A fitted model's guesses for real and hypothetical materials.

When V_{Cu} migration in Ni₂Pd₃Cu₄ [C2/m] (path: the easiest) is calculated with ML-r2SCAN on a learned potential's paths, the migration barrier is 0.81 eV.

When V_{Be} migration in Li₂Be₂O₃ [C2/c] (ion charge: 2, path: the easiest) is calculated with ML-r2SCAN on a learned potential's paths, the migration barrier is 1.25 eV.

We ran ML-r2SCAN on a learned potential's paths on Ca migration by the interstitial mechanism in BaCa2W3O12 [Pna21] (charge: 2, path: the easiest) and found that its migration barrier is 1.00 eV.

When N diffusing interstitially in CrGeON [P4/mmm] (ion charge: 2, path: the easiest) is calculated with ML-r2SCAN on a learned potential's paths, the migration barrier is 0.81 eV.

When C diffusing interstitially in Cu₂Mo₂C₃ [C2/m] (path: the easiest) is calculated with ML-r2SCAN on a learned potential's paths, the migration barrier is 1.19 eV.

We ran ML-r2SCAN on a learned potential's paths on O diffusing interstitially in CeAuAsO [P4/nmm] (path: the easiest) and found that its migration barrier is 0.52 eV.

We ran ML-HSE06 on a learned potential's paths on V_{Si} migration in FeSi₂ (iron disilicide) [P6₂22] (path: the easiest) and found that its migration barrier is 0.55 eV.

When Cd migration by the interstitial mechanism in Cd2BiPSe4O2 [Pc] (charge: 2, path: the easiest) is calculated with ML-HSE06 on a learned potential's paths, the migration barrier is 0.36 eV.